Estimated by a model fitted to DFT

[estimated DFT-HSE06] zinc-blende carborundum, F_i-Ga_Si (remark: shallow levels aren't counted): trap level Et − Ev (0/2−) = 1.32 eV
[ML-predicted DFT-HSE06] monoclinic ZrO2 (space group P21/c), Fe on Zr's site next to Ga on Zr's site: association energy (energy released on pairing) for (Fe_Zr-Ga_Zr)^{+} formed from Fe_Zr^{+} + Ga_Zr^{0} = 0.49 eV
[ML-estimated DFT-HSE06] α-aluminum(III) oxide (space group R-3c, No. 167), Mn_i-F_O: association energy (energy released on pairing) for (F_O-Mn_i)^{0} formed from F_O^{+} + Mn_i^{-} = 1.27 eV
[ML-predicted DFT-r2SCAN] TiO2 (space group P42/mnm), W migration by the interstitial mechanism, rutile, charge +4: migration barrier = 1.75 eV